Within ML-r²SCAN with HSE06 band edges, H-terminated diamond(110) contacted by Ti3SiC2 (remark: this method failed a lab check) is found to have an electron barrier of 4.9 eV.